Be2Ga3Cu3Pb4S3O9 (I-4), (211) surface, from the bulk band edges | ML-r2SCAN meta-GGA | ionization potential: 4.60 eV
tetragonal CuNi₂Fe₃(AsO₄)₆ (P4/mmm) | ML-r2SCAN+U | plasma frequency: 0.76 eV
AlAsO4 (I41md) | ML-r2SCAN meta-GGA | mean lattice thermal conductivity with one isotope of each element at 300 K by the Boltzmann equation in r2SCAN: 28.1 W/(m K)
WRh3 on Ge(001) | ML-r2SCAN meta-GGA | interface energy: 0.30 J/m²
Rh(001)/polar orthorhombic hafnia-structured ZrO₂(210) | ML-r2SCAN+rVV10 with HSE06 band edges | electron barrier: 2.47 eV
V3Si on amorphous HfO2 | ML-r2SCAN meta-GGA (remark: a learned potential made the glass) | unrelaxed work of separation: 2.78 J/m²
tetragonal Cu₂InAlS₄ (I4̄), Ge_In | ML-r2SCAN with HSE06 band edges (remark: further charges may be stable) | transition level above valence band (0/-1): 1.64 eV
amorphous SiO2/HfO2 with an oxide layer of 75% Ag and 25% Ga | ML-r2SCAN meta-GGA (remark: a learned potential made the glass; this method failed a lab check; the HfO2 is largely crystalline) | threshold shift: -0.795 V
amorphous Si68Al32 oxynitride with 39% N | ML-r2SCAN with HSE06's shift (remark: a learned potential made the glass; this method failed a lab check) | estimated Tauc gap: 5.37 eV
double perovskite Ba₂CaTeO₆, La_Ca, defect formation energy minimized over growth conditions | ML-r2SCAN with HSE06 band edges (remark: further charges may be stable) | formation energy with Fermi level in mid gap: -0.07 eV
hexagonal Ta₂AlC(0001)/monoclinic Ta₂O₅(100) | ML-r2SCAN+rVV10 with HSE06 band edges (remark: this method failed a lab check) | electron barrier: 0.64 eV
Cr5Se2 (C2/c), (100) surface | ML-r2SCAN meta-GGA | work function: 4.08 eV